Compound	Functional	Remark	Elastic modulus (E) [GPa]
a-In–Zn–Ga–O (27.2 at.% In, 9.2 at.% Zn, 5.4 at.% Ga and 58.2 at.% O)	ML-r2SCAN+rVV10	a learned potential made the glass	106